Estimated by a model fitted to DFT

When a single O interstitial and a single Be atom replacing In on neighbouring sites in bixbyite In2O3 is calculated with ML-estimated HSE06, the fixed-charge binding energy for Be_In(+1) + O_i(+1) → Be_In–O_i(+2) is 1.41 eV.
When C_As–V_As pair with charge +2 in zinc-blende GaAs is calculated with ML-r2SCAN, the diffusion barrier is 2.32 eV.